mercury barium selenide HgBa3Se4 [No. 31], Sc dopant on a Ba site, defect formation energy minimized over growth conditions
functional: ML-r2SCAN+rVV10 with HSE06 band edges
remark: further charges may be stable
defect formation energy at mid-gap: 0.74 eV

RuSb2 [Pnnm], Pt on Sb's site, in the growth that favours it most
functional: ML-r2SCAN with HSE06 band edges
remark: further charges may be stable
defect formation energy at mid-gap: 2.35 eV

tantalum oxynitride [No. 12], Mo dopant on a Ta site, defect formation energy minimized over growth conditions
functional: ML-r2SCAN with HSE06 band edges
remark: further charges may be stable
defect formation energy at mid-gap: 0.74 eV

BaSn2S3 [P21/m], interstitial H
functional: an ML model of the study of a defect (r2SCAN+rVV10, against HSE06's band edges)
remark: further charges may be stable
ΔHf of the defect at EF = E_VBM + Eg/2 in its most favorable growth limit: 1.43 eV